ML estimates:

As2Hf2O9 [Cmce, #64] by ML-r2SCAN → static k value 11.0
a-Fe0.67B0.23P0.1 by ML-r2SCAN (remark: a learned potential made the glass) → mass density 6.96 g/cm^3
BKMgO3 [P2_13, #198] by ML-r2SCAN → average LTC at 300 K excluding isotope scattering, from r2SCAN Boltzmann transport calculations 2.37 W/(m K)
Br5Tl2U [Pnma, #62] by ML-r2SCAN+U → electron band mass 3.4 m_e
Bi3Ir10La4Sm15Zn2 [I4/mcm, #140] by ML-r2SCAN → bulk modulus 73 GPa
Ru(I) alloy at 500 K by ML-r2SCAN → ΔG_seg at grain boundaries -1.46 eV
(1 0 0)-oriented Ga2O5Si surface [Pnnm, #58], from the bulk band edges by ML-HSE06 → IP 9.12 eV
P63/mmc MgMoN2(0001) on F-43m AlAs(111)A by ML-r2SCAN+rVV10 (remark: this method failed a lab check) → work of separation W_sep 1.96 J/m2
a-Fe0.55Co0.2W0.1B0.15 by ML-r2SCAN (remark: a learned potential made the glass) → formation energy per atom 0.11 eV atom⁻¹
NbPd3Ti4 [P4/mmm, #123] by ML-r2SCAN → bare plasma frequency ωpl 3.74 eV
interface between a-Sr2Bi2O5 and 4H-SiC by ML-r2SCAN with hybrid band edges (remark: a learned potential made the glass; this method failed a lab check) → ΔEc (Sr2Bi2O5 relative to 4H-SiC) -0.61 eV
TiIr on β-Ga2O3(-201) by ML-r2SCAN → interfacial energy -1.91 J/m2